Values estimated by a neural network for materials that may not exist.

ML-HSE06 + spin-orbit coupling run on Zn0.0625Cd0.9375Te/Zn0.8125Mg0.1875Te on CdTe(001) (remark: this method failed a lab check) finished: VBO (Zn0.0625Cd0.9375Te relative to Zn0.8125Mg0.1875Te) = -0.06 eV
ML-HSE06 + spin-orbit coupling run on junction between Al0.875Ga0.125As0.5625P0.4375 and AlP on GaP(001) (remark: this method failed a lab check) finished: VBO (Al0.875Ga0.125As0.5625P0.4375 relative to AlP) = 0.54 eV
ML-r2SCAN run on amorphous In38Hf28N25Zr9 oxide (remark: a learned potential made the glass) finished: static dielectric constant = 16.6
ML-r2SCAN run on MgLaO2 in P2/m finished: E_f = -2.93 eV atom⁻¹
ML-r²SCAN+rVV10 run on Sr2ZnMo4PtSe15 in P-1 finished: E_f = -0.81 eV atom⁻¹
ML-r²SCAN+rVV10 with HSE06 band edges run on monoclinic SrNb2O6 (010)/cubic Cs2TeCl6 (100) heterojunction finished: VBO (SrNb2O6 relative to Cs2TeCl6) = -0.86 eV
ML-r²SCAN+rVV10 run on (100) Al4SiSb2Te surface in I-42m finished: VBM depth below vacuum = 5.03 eV
ML-r2SCAN run on ordered CoSb0.5As0.5 in P-6m2 finished: rigidity modulus = 72 GPa
ML-HSE06 run on Ti4MnNi2As6O27 in P-1 finished: high-frequency dielectric constant = 3.77
ML-r2SCAN run on La3Nb4O12 in I4/mmm finished: E_f = -3.21 eV atom⁻¹
ML-r²SCAN+D4 run on CoFe2S4 in Imma, (110) surface finished: work function Φ = 5.58 eV
ML-r²SCAN+rVV10 run on C8H24N7Ta in C2 finished: electron band mass = 16.4 m_e
ML-r2SCAN run on Nb (niobium), Sc as a dilute alloying solute finished: solution energy E_sol (elemental solute reference) = 0.56 eV
ML-r2SCAN run on Tl solute in Ag at 800 K finished: intergranular segregation free energy = -0.23 eV
ML-r²SCAN and r²SCAN+rVV10 run on BiTeCl in P63mc finished: high-frequency dielectric constant = 8.4
ML-HSE06 run on CaSc2TiO6 in R3, F atom occupying an O lattice site (remark: further charges may be stable) finished: (1+/0) donor level above the valence band = 4.15 eV
ML-r2SCAN run on LaHfIr6 in P63/mmc finished: B_0 = 240 GPa
ML-r²SCAN+rVV10 with HSE06 band edges run on 1L-phosphorene supported on Cd (10-10) (remark: this method failed a lab check) finished: E_c − E_F at the interface = 0.32 eV
ML-r²SCAN+rVV10 run on glassy Y–Al–Ta–O (18.7 at.% Y, 12.4 at.% Al, 6.4 at.% Ta and 62.5 at.% O) (remark: a learned potential made the glass) finished: energy of formation from the elements = -3.53 eV atom⁻¹
ML-r2SCAN run on LiSr2NiN2 in P42/mnm finished: bulk resistivity at room temperature = 32.0 μΩ·cm
ML-r2SCAN run on a-CoNbB (atomic ratio Co:Nb:B = 82:11:7) (remark: a learned potential made the glass; the modulus is about 15% above a fully relaxed glass's) finished: Young's modulus = 160 GPa
ML-r2SCAN run on Y3PN2 in P63/mmc finished: B_0 = 124 GPa
ML-r2SCAN run on ScSnAu4Zn2 in R-3m finished: ω_p = 5.61 eV
ML-r2SCAN run on Sc2Ta4Nb14Cd3Pt in P31m finished: rigidity modulus = 44.2 GPa